Estimates, from a fitted model

# ML-estimated bulk modulus [gigapascals]; ML-estimated mean atomic volume [Å³/atom]
Rb₂MgS₂H₄O₁₀ | 30.1, 12.4
Ba₆S₂O₃ | 47.5, 28
Li₁₂Al₃Ge₄ | 39.3, 16.0
P6₃/mmc Sb₀.₄P₀.₆ | 39.3, 23
Ge₃Ru₇ | 245, 13.8
CrFeO₄ | 70, 12.3
Mo₃C₂ | 327, 11.5
Nd₀.₁₅Ba₀.₈₅Cl₂.₀₁H₀.₀₂ | 33.7, 30
SmTa2Be12Pt4 | 171, 11.7
Fe₂S₃ (iron(III) sulfide) | 62, 15.9
Ta₀.₂W₀.₈B | 345, 10.4
Nb₃Ni₄ | 208, 13.7
KDy₄LuW₂O₁₄ | 141, 13.2
Im-3m V₀.₁Ti₀.₉ | 102, 17.3
Si₃As₄ | 52, 22
GdPd₂.₄Rh₀.₆B₀.₃₅ | 147, 16.3